Surrogate-model predictions for materials that may not exist

[ML-DFT (r2SCAN)] Co2Ti2Ir3 (C2/m): max. atomic-sphere spin moment ms = 1.64 μB
[ML-DFT (r2SCAN)] InPd₃Sb₈ (312) surface (C2/c): direction-averaged surface stress (tensile positive) = 0.60 N/m
[ML-DFT (r2SCAN)] Ca₂HfIn₄N₈Zr (I4/mmm): elastic modulus = 264 GPa
[ML-r2SCAN+U] rhombohedral LaNiO₃: resistivity × MFP, worst axis = 36.3 ×10⁻¹⁶ Ω m²